Values estimated by a neural network for known or invented materials.

Calculations on rhombohedral K6Na3Li12Mn3Co4O26 in R3, No. 146 with ML-DD-RSH-CAM with spin-orbit coupling yield an estimated band gap of 4.37 eV.
With ML-r²SCAN, we obtain for a (122) slab of orthorhombic Nb6AlSn in Amm2, No. 38 a work function of 4.19 eV.
With ML-r2SCAN+rVV10, we obtain for tetragonal C16H14N6O in I41/acd, No. 142 a hole mass of 10.0 m_e.
With ML-r²SCAN, we obtain for a (0001) slab of rhombohedral AgTaF6 in R-3, No. 148 (from the bulk band edges) an ionization potential of 7.71 eV.
Calculations on a native N interstitial in hexagonal NaNbO3NH3 in P63, No. 173 with ML-r2SCAN with HSE06 band edges (remark: further charges may be stable) yield a transition level above valence band (0/-1) of 2.81 eV.
Calculations on tetragonal Zr3Ta3BeCu6 in P4/nmm, No. 129 with ML-r²SCAN yield a plasma frequency of 3.84 eV.
Calculations on the (01-12) surface of Zr15Ag2Hg2Sb in R-3c with ML-r2SCAN+rVV10 yield a work function of 3.72 eV.
With ML-r2SCAN+rVV10, we obtain for GeSe (100) (Pnma) deposited on HfZrO4 (001) (P-1) [baddeleyite (001)] (remark: this method failed a lab check) a work of separation of 0.56 J/m².
Calculations on orthorhombic BaZn3SiO6 in Pna21, No. 33 with ML-r²SCAN yield a shear modulus of 36.8 GPa.
With ML-r2SCAN+U, we obtain for WMo2O6 in P321 an electronic permittivity of 7.67.
With ML-r²SCAN, we obtain for monoclinic CsVO2(SeO3) in P21, No. 4 a hole mass of 12.6 m_e.
Calculations on monoclinic Cs2NaVF6 in C2/m, No. 12 with ML-r2SCAN+U yield a bulk modulus of 39.2 GPa.
With ML-r2SCAN+rVV10, we obtain for triclinic NaErNb3S14 in P1, No. 1 a bulk modulus of 31.7 GPa.
With ML-r2SCAN+rVV10, we obtain for NaBr (100) (Fm-3m) deposited on Ba2NF (0001) (R-3m) (remark: this method failed a lab check) a work of separation of 0.42 J/m².
With ML-r²SCAN, we obtain for rhombohedral Li2Hf3OF12 in R-3m, No. 166 a bulk modulus of 94 GPa.
With ML-r2SCAN+rVV10, we obtain for orthorhombic LaPr3Al4Te4O24 in Fdd2, No. 43 (remark: without LO-TO splitting) a highest zone-center phonon of 824 cm-1.
Calculations on tetragonal ordered Ge0.1Si0.9 in I-4, No. 82 with ML-r2SCAN, quasi-harmonic to first order yield a mean linear thermal expansion at 300 K by r2SCAN of 3.3 10⁻⁶/K.
Calculations on orthorhombic La2SnN in Cmcm, No. 63 with ML-r²SCAN yield a formation energy of -1.19 eV/atom.
Calculations on a RuHf electrode on a-ZrO2 with ML-r²SCAN (remark: a learned potential made the glass) yield a unrelaxed work of separation of 3.73 J/m².
Calculations on rhombohedral RhIrS3 in R-3, No. 148 with ML-r2SCAN+rVV10 yield an electron effective mass of 1.01 m_e.
Calculations on Bi on Te's site in Ag2ZnSiTeS3 in Cm with ML-HSE06 (remark: further charges may be stable) yield a transition level above valence band (+1/0) of 0.31 eV.
With ML-r²SCAN, we obtain for orthorhombic SrHfInZn2 in Imm2, No. 44 a shear modulus of 33.6 GPa.
Calculations on a (110) slab of tetragonal Ra2CuYO4 in P4/mmm, No. 123 with ML-r²SCAN yield an ionization potential of 4.17 eV.
Calculations on monoclinic V4NiInP2 in Pm, No. 6 with ML-r²SCAN yield a plasma frequency of 1.74 eV.